Surrogate-model predictions

With ML-HSE06, we obtain for the V_O-Fe_i pair in monoclinic HfO2 an association energy for v_O(-1) + Fe_i(0) → v_O–Fe_i(-1) of 1.28 eV.
Calculations on diffusing Al interstitials, q = +1 in ZnS (zinc-blende) with estimated HSE06 yield a long-range migration barrier of 1.05 eV.
Calculations on B(i) in charge state +1 in Y2O3 [Ia-3] (bixbyite) with ML-estimated r2SCAN yield a migration barrier of 1.42 eV.
Calculations on B substituting for Al next to P replacing an Al atom in wurtzite AlN [P63mc] with ML-HSE06 yield a charge-conserving binding energy for B_Al(0) + P_Al(-2) → B_Al–P_Al(-2) of 0.77 eV.
With estimated HSE06, we obtain for the Sc_Ti-Ta_Ti pair in anatase TiO2 (remark: shallow levels aren't counted) an energy of the +1/0 transition above the valence band top of 0.75 eV.
Calculations on Cl on Te's site next to interstitial vanadium (V, which isn't a vacancy) in zinc-blende CdTe [F-43m] with ML-HSE yield a binding energy (positive if they attract) (Cl_Te(+1) + vanadium_i(0) → Cl_Te–vanadium_i(+1)) of 0.39 eV.
Calculations on F on Si's site next to interstitial N in 4H-SiC [P63mc] with ML-estimated HSE06 (remark: shallow levels aren't counted) yield a charge transition level (+1/0) below the conduction band minimum of 1.66 eV.
Calculations on a Ni_i interstitial beside Ag on the Zn site in wurtzite ZnO with ML-estimated HSE06 yield a binding energy (attraction positive) for Ag_Zn(0) + Ni_i(+2) → Ag_Zn–Ni_i(+2) of 0.54 eV.
With ML-predicted HSE06, we obtain for Ag on Si's site next to F on O's site in alpha-quartz SiO2 (remark: shallow levels aren't counted) a ε(+1/0) above the valence band maximum of 0.76 eV.
With estimated HSE06, we obtain for the Mg_Al-F_i complex in θ-Al2O3 (remark: shallow levels aren't counted) a E(-1/-2) − E_VBM of 2.23 eV.
Calculations on substitutional C on the In site paired with the Ni interstitial at nearest-neighbour distance in zinc-blende InP with ML-predicted HSE06 (remark: shallow levels aren't counted) yield a +2/+1 charge-state transition energy above the VBM of 0.06 eV.
With ML-predicted HSE06, we obtain for Cd_Al–V_Al pair carrying total charge -4 in AlAs [F-43m] (zinc-blende) a diffusion barrier of 1.89 eV.